According to ML-HSE06+SOC, Si0.0625Ge0.84375Sn0.09375/Si0.125Ge0.875 on InP(001) (remark: this method failed a lab check) has a valence-band edge of Si₀.₀₆₂₅Ge₀.₈₄₃₇₅Sn₀.₀₉₃₇₅ above that of Si₀.₁₂₅Ge₀.₈₇₅ of 0.0 eV.
According to ML-HSE06+SOC, In₀.₇₅Ga₀.₂₅As₀.₈₁₂₅Sb₀.₁₈₇₅/Hg₀.₀₆₂₅Cd₀.₃₇₅Mg₀.₅₆₂₅S, coherently strained to (110)-oriented GaSb (remark: this method failed a lab check) has a valence-band edge of In₀.₇₅Ga₀.₂₅As₀.₈₁₂₅Sb₀.₁₈₇₅ above that of Hg₀.₀₆₂₅Cd₀.₃₇₅Mg₀.₅₆₂₅S of 1.7 eV.
According to ML-HSE06+SOC, Al₀.₅₆₂₅Ga₀.₄₃₇₅As₀.₆₈₇₅P₀.₃₁₂₅/Al₀.₁₈₇₅Ga₀.₈₁₂₅As₀.₇₅Sb₀.₂₅, coherently strained to (001)-oriented GaP (remark: this method failed a lab check) has a valence-band edge of Al₀.₅₆₂₅Ga₀.₄₃₇₅As₀.₆₈₇₅P₀.₃₁₂₅ above that of Al₀.₁₈₇₅Ga₀.₈₁₂₅As₀.₇₅Sb₀.₂₅ of -0.8 eV.
According to ML-HSE06+SOC, In0.5625Ga0.4375As/AlAs0.5625Sb0.4375 on In0.375Ga0.625As(001) (remark: this method failed a lab check) has a valence-band edge of In₀.₅₆₂₅Ga₀.₄₃₇₅As above that of AlAs₀.₅₆₂₅Sb₀.₄₃₇₅ of 0.1 eV.
At the ML-HSE06+SOC level, GaAs0.0625Sb0.9375/InAs0.625P0.375 on AlAs0.25Sb0.75(001) (remark: this method failed a lab check) shows a valence-band edge of GaAs₀.₀₆₂₅Sb₀.₉₃₇₅ above that of InAs₀.₆₂₅P₀.₃₇₅ of 0.7 eV.
According to ML-HSE06+SOC, AlAs₁₋ₓSbₓ (x = 0.375)/GaAs, coherently strained to (001)-oriented In₀.₅Ga₀.₅As (remark: this method failed a lab check) has a valence-band edge of AlAs₀.₆₂₅Sb₀.₃₇₅ above that of GaAs of -0.3 eV.
At the ML-HSE06+SOC level, Ge₁₋ₓSnₓ (x = 0.0625)/Si₁₋ₓGeₓ (x = 0.5), coherently strained to (001)-oriented Ge (remark: this method failed a lab check) shows a valence-band edge of Ge₀.₉₃₇₅Sn₀.₀₆₂₅ above that of Si₀.₅Ge₀.₅ of 0.4 eV.
At the ML-HSE06+SOC level, InP/In₀.₆₈₇₅Al₀.₃₁₂₅As₀.₅Sb₀.₅, coherently strained to (001)-oriented In₀.₇₅Al₀.₂₅As (remark: this method failed a lab check) shows a valence-band edge of InP above that of In₀.₆₈₇₅Al₀.₃₁₂₅As₀.₅Sb₀.₅ of -0.8 eV.
At the ML-HSE06+SOC level, GaAs₁₋ₓSbₓ (x = 0.25)/GaAs₁₋ₓSbₓ (x = 0.9375), coherently strained to (110)-oriented Ge (remark: this method failed a lab check) shows a valence-band edge of GaAs₀.₇₅Sb₀.₂₅ above that of GaAs₀.₀₆₂₅Sb₀.₉₃₇₅ of -0.7 eV.
According to ML-HSE06+SOC, Si₁₋ₓGeₓ (x = 0.0625)/ZnS₀.₇₅Se₀.₀₆₂₅Te₀.₁₈₇₅, coherently strained to (001)-oriented Si₀.₃₇₅Ge₀.₆₂₅ (remark: this method failed a lab check) has a valence-band edge of Si₀.₉₃₇₅Ge₀.₀₆₂₅ above that of ZnS₀.₇₅Se₀.₀₆₂₅Te₀.₁₈₇₅ of 0.7 eV.
At the ML-HSE06+SOC level, GaAs₁₋ₓPₓ (x = 0.75)/ZnSe, coherently strained to (001)-oriented GaAs (remark: this method failed a lab check) shows a valence-band edge of GaAs₀.₂₅P₀.₇₅ above that of ZnSe of 0.7 eV.
At the ML-HSE06+SOC level, MgS₁₋ₓTeₓ (x = 0.0625)/Ge, coherently strained to (001)-oriented GaP (remark: this method failed a lab check) shows a valence-band edge of MgS₀.₉₃₇₅Te₀.₀₆₂₅ above that of Ge of -2.3 eV.
According to ML-HSE06+SOC, MgS/AlₓGa₁₋ₓP (x = 0.8125), coherently strained to (110)-oriented MgS (remark: this method failed a lab check) has a valence-band edge of MgS above that of Al₀.₈₁₂₅Ga₀.₁₈₇₅P of -1.9 eV.
According to ML-HSE06+SOC, In₀.₀₆₂₅Ga₀.₉₃₇₅As₀.₈₁₂₅Sb₀.₁₈₇₅/In₀.₁₂₅Ga₀.₈₇₅As₀.₆₂₅Sb₀.₃₇₅, coherently strained to (001)-oriented In₀.₃₁₂₅Ga₀.₆₈₇₅As (remark: this method failed a lab check) has a valence-band edge of In₀.₀₆₂₅Ga₀.₉₃₇₅As₀.₈₁₂₅Sb₀.₁₈₇₅ above that of In₀.₁₂₅Ga₀.₈₇₅As₀.₆₂₅Sb₀.₃₇₅ of -0.2 eV.
According to ML-HSE06+SOC, In0.5Ga0.5P/In0.75Al0.25P on Al0.375Ga0.625As(001) (remark: this method failed a lab check) has a valence-band edge of In₀.₅Ga₀.₅P above that of In₀.₇₅Al₀.₂₅P of 0.0 eV.
At the ML-HSE06+SOC level, Al0.1875Ga0.8125As/Si0.59375Ge0.40625 on Si0.75Ge0.25(001) (remark: this method failed a lab check) shows a valence-band edge of Al₀.₁₈₇₅Ga₀.₈₁₂₅As above that of Si₀.₅₉₃₇₅Ge₀.₄₀₆₂₅ of 0.0 eV.
According to ML-HSE06+SOC, Si₁₋ₓGeₓ (x = 0.28125)/Hg₀.₃₁₂₅Zn₀.₆₈₇₅S₀.₆₈₇₅Se₀.₃₁₂₅, coherently strained to (001)-oriented Si₀.₂₅Ge₀.₇₅ (remark: this method failed a lab check) has a valence-band edge of Si₀.₇₁₈₇₅Ge₀.₂₈₁₂₅ above that of Hg₀.₃₁₂₅Zn₀.₆₈₇₅S₀.₆₈₇₅Se₀.₃₁₂₅ of 0.9 eV.
At the ML-HSE06+SOC level, In0.8125Ga0.1875As/Si0.1875Ge0.8125 on GaAs(110) (remark: this method failed a lab check) shows a valence-band edge of In₀.₈₁₂₅Ga₀.₁₈₇₅As above that of Si₀.₁₈₇₅Ge₀.₈₁₂₅ of -0.1 eV.
According to ML-HSE06+SOC, Si₁₋ₓGeₓ (x = 0.46875)/Al₀.₃₁₂₅Ga₀.₆₈₇₅As₀.₆₂₅P₀.₃₇₅, coherently strained to (001)-oriented Si₀.₅Ge₀.₅ (remark: this method failed a lab check) has a valence-band edge of Si₀.₅₃₁₂₅Ge₀.₄₆₈₇₅ above that of Al₀.₃₁₂₅Ga₀.₆₈₇₅As₀.₆₂₅P₀.₃₇₅ of 0.4 eV.
At the ML-HSE06+SOC level, Al0.9375Ga0.0625As0.3125Sb0.6875/GaAs0.8125Sb0.1875 on Ge(110) (remark: this method failed a lab check) shows a valence-band edge of Al₀.₉₃₇₅Ga₀.₀₆₂₅As₀.₃₁₂₅Sb₀.₆₈₇₅ above that of GaAs₀.₈₁₂₅Sb₀.₁₈₇₅ of 0.2 eV.
At the ML-HSE06+SOC level, AlₓGa₁₋ₓSb (x = 0.625)/Zn₀.₂₅Cd₀.₇₅Se₀.₈₇₅Te₀.₁₂₅, coherently strained to (001)-oriented InP (remark: this method failed a lab check) shows a valence-band edge of Al₀.₆₂₅Ga₀.₃₇₅Sb above that of Zn₀.₂₅Cd₀.₇₅Se₀.₈₇₅Te₀.₁₂₅ of 1.3 eV.
At the ML-HSE06+SOC level, In₀.₂₅Ga₀.₇₅As₀.₆₈₇₅P₀.₃₁₂₅/AlAs, coherently strained to (110)-oriented AlAs (remark: this method failed a lab check) shows a valence-band edge of In₀.₂₅Ga₀.₇₅As₀.₆₈₇₅P₀.₃₁₂₅ above that of AlAs of 0.5 eV.
According to ML-HSE06+SOC, In0.625Al0.375As/In0.1875Al0.625Ga0.1875Sb on GaSb(001) (remark: this method failed a lab check) has a valence-band edge of In₀.₆₂₅Al₀.₃₇₅As above that of In₀.₁₈₇₅Al₀.₆₂₅Ga₀.₁₈₇₅Sb of -0.5 eV.
At the ML-HSE06+SOC level, Ge/In₀.₆₂₅Ga₀.₃₇₅As₀.₂₅P₀.₇₅, coherently strained to (110)-oriented Ge (remark: this method failed a lab check) shows a valence-band edge of Ge above that of In₀.₆₂₅Ga₀.₃₇₅As₀.₂₅P₀.₇₅ of 0.7 eV.
According to ML-HSE06+SOC, In0.3125Ga0.6875As/In0.5Al0.5As0.5625Sb0.4375 on InP(001) (remark: this method failed a lab check) has a valence-band edge of In₀.₃₁₂₅Ga₀.₆₈₇₅As above that of In₀.₅Al₀.₅As₀.₅₆₂₅Sb₀.₄₃₇₅ of -0.2 eV.
According to ML-HSE06+SOC, In0.4375Al0.5625As0.75Sb0.25/GaAs on MgS0.9375Te0.0625(001) (remark: this method failed a lab check) has a valence-band edge of In₀.₄₃₇₅Al₀.₅₆₂₅As₀.₇₅Sb₀.₂₅ above that of GaAs of 0.2 eV.
According to ML-HSE06+SOC, Zn₀.₄₃₇₅Cd₀.₅₆₂₅Se₀.₇₅Te₀.₂₅/AlₓGa₁₋ₓSb (x = 0.5), coherently strained to (001)-oriented GaSb (remark: this method failed a lab check) has a valence-band edge of Zn₀.₄₃₇₅Cd₀.₅₆₂₅Se₀.₇₅Te₀.₂₅ above that of Al₀.₅Ga₀.₅Sb of -1.0 eV.
At the ML-HSE06+SOC level, AlP/AlAs₁₋ₓPₓ (x = 0.3125), coherently strained to (001)-oriented AlAs₀.₈₁₂₅P₀.₁₈₇₅ (remark: this method failed a lab check) shows a valence-band edge of AlP above that of AlAs₀.₆₈₇₅P₀.₃₁₂₅ of -0.3 eV.
At the ML-HSE06+SOC level, MgS₁₋ₓSeₓ (x = 0.125)/In₀.₁₂₅Al₀.₁₈₇₅Ga₀.₆₈₇₅As, coherently strained to (110)-oriented GaAs (remark: this method failed a lab check) shows a valence-band edge of MgS₀.₈₇₅Se₀.₁₂₅ above that of In₀.₁₂₅Al₀.₁₈₇₅Ga₀.₆₈₇₅As of -2.4 eV.
According to ML-HSE06+SOC, InₓAl₁₋ₓN (x = 0.25)/AlₓGa₁₋ₓN (x = 0.6875), coherently strained to (0001)-oriented Al₀.₅Ga₀.₅N (remark: this method failed a lab check) has a valence-band edge of In₀.₂₅Al₀.₇₅N above that of Al₀.₆₈₇₅Ga₀.₃₁₂₅N of 0.3 eV.
According to ML-HSE06+SOC, InₓAl₁₋ₓAs (x = 0.5)/InₓAl₁₋ₓAs (x = 0.4375), coherently strained to (001)-oriented InP (remark: this method failed a lab check) has a valence-band edge of In₀.₅Al₀.₅As above that of In₀.₄₃₇₅Al₀.₅₆₂₅As of 0.0 eV.
At the ML-HSE06+SOC level, MgₓZn₁₋ₓO (x = 0.0625)/In₀.₁₈₇₅Al₀.₁₈₇₅Ga₀.₆₂₅N, coherently strained to (0001)-oriented ZnO (remark: this method failed a lab check) shows a valence-band edge of Mg₀.₀₆₂₅Zn₀.₉₃₇₅O above that of In₀.₁₈₇₅Al₀.₁₈₇₅Ga₀.₆₂₅N of 0.0 eV.